Calculated results with some random noise added

| Formula | Space group | Case | Method | Remark | Result |
|---|---|---|---|---|---|
| bulk 2H-tungsten diselenide | - | migration of the phosphorus interstitial, 1+ charge state | approximate r2SCAN meta-GGA | r2SCAN's barrier changed by +0.12 eV from the smaller supercell to the larger, so it may not be converged in the cell's size; At the lowest form or the saddle a carrier is only weakly bound, and spreads over much of the supercell | migration barrier in the (0 0 1) plane 1.34 eV |
| m-hafnia | - | La_Hf–Lu_Hf center | approximate HSE06 hybrid DFT | the host may rearrange around La_Hf–Lu_Hf(+1); the host may rearrange around La_Hf–Lu_Hf(0) | ε(+/0) − E_v 0.44 eV |
| ZnTe | F-43m | Al on Zn's site next to Al on Zn's site | approximate HSE06 hybrid DFT | - | binding energy of the complex ((Al_Zn–Al_Zn)^{2+} from Al_Zn^{+} + Al_Zn^{+}, isolated defects minus complex) -0.17 eV |
| zincite (zinc oxide) | - | Ag_Zn–V_Zn center | approximate HSE06 hybrid DFT | - | binding energy of the complex ((Ag_Zn–V_Zn)^{0} from Ag_Zn^{0} + V_Zn^{0}, isolated defects minus complex) 0.74 eV |
| β-Ga2O3 | C2/m | Ca on Ga's site next to Cl on O's site | approximate HSE06 hybrid DFT | - | binding energy of the complex (Fermi energy at mid-gap, isolated defects minus complex) 0.47 eV |
| ordered zinc blende In0.5Ga0.5As | - | migration of the zinc interstitial, 2+ charge state | approximate HSE06 hybrid DFT | - | migration barrier in the (0 0 1) plane 0.75 eV |
| InGaZnO4 | P2/m | Si on Ga's site next to a vacancy of Zn, an ordered alloy | approximate HSE06 hybrid DFT | - | binding energy of the complex ((Si_Ga–V_Zn)^{-} from Si_Ga^{+} + V_Zn^{2-}, isolated defects minus complex) 0.68 eV |
| anatase titanium dioxide | - | migration of the cobalt interstitial, 3+ charge state, unpaired electrons: 2 | approximate HSE06 hybrid DFT | - | migration barrier for 3D percolation 0.89 eV |
| monoclinic ordered Hf0.5Zr0.5O2 | Pc | Al_Zr–Ti_Hf center, ordered alloy | approximate HSE06 hybrid DFT | - | ε(-/2-) − E_v 4.12 eV |
| alpha-quartz SiO2 | P3221 | N on O's site next to interstitial Cu | approximate HSE06 hybrid DFT | - | ε(+/0) − E_v 3.09 eV |
| wurtzite gallium nitride | P63mc | Li_Ga–Li_i center | approximate HSE06 hybrid DFT | - | ε(+/0) − E_v 0.57 eV |
| sapphire (aluminum oxide) | - | Hf_Al–Hf_Al center | approximate HSE06 hybrid DFT | - | ε(+/0) − E_v 6.06 eV |